Values estimated by a neural network for materials that may not exist (not calculations).

With ML-r2SCAN with HSE06 band edges, we obtain for As-site Se (Se_As) in Sr2Zn2As3 (C2/m) (under the most favorable growth conditions for the defect) (remark: further charges may be stable) a formation energy with Fermi level in mid gap of 1.34 eV.
With ML-r2SCAN+rVV10 with HSE06 band edges, we obtain for a Se interstitial (Se_i) in SnSe2 (I41/acd) (under the most favorable growth conditions for the defect) (remark: further charges may be stable) a formation energy with Fermi level in mid gap of 0.79 eV.
Calculations on an interstitial H atom (H_i) in Li2Ca2MgSn2Te6 (R-3m) with an ML model of the study of a defect (r2SCAN+rVV10, against HSE06's band edges) (remark: further charges may be stable) yield a defect's formation energy in mid-gap, under the growth that favours it of 1.42 eV.
Calculations on a Sr interstitial (Sr_i) in Sr2CaAs2 (Ibam) (under the most favorable growth conditions for the defect) with ML-r2SCAN+rVV10 with HSE06 band edges (remark: further charges may be stable) yield a formation energy with Fermi level in mid gap of 1.50 eV.
Calculations on Y-site Zr (Zr_Y) in YBSe3O12 (C2/c) (under the most favorable growth conditions for the defect) with ML-r2SCAN with HSE06 band edges (remark: further charges may be stable) yield a formation energy with Fermi level in mid gap of 1.33 eV.
With ML-r2SCAN+rVV10 with HSE06 band edges, we obtain for Sn-site Lu (Lu_Sn) in TiSnO3 (P21/m) (under the most favorable growth conditions for the defect) (remark: further charges may be stable) a formation energy with Fermi level in mid gap of 1.20 eV.
Calculations on Cl-site O (O_Cl) in double perovskite Cs2NaErCl6 (under the most favorable growth conditions for the defect) with ML-r2SCAN+rVV10 with HSE06 band edges (remark: further charges may be stable) yield a formation energy with Fermi level in mid gap of 1.30 eV.
With an ML model of the study of a defect (r2SCAN+rVV10, against HSE06's band edges, with one trapped carrier's self-interaction removed), we obtain for an interstitial H atom (H_i) in Cd3NiTe4 (I-42m) (remark: further charges may be stable) a defect's formation energy in mid-gap, under the growth that favours it of 1.62 eV.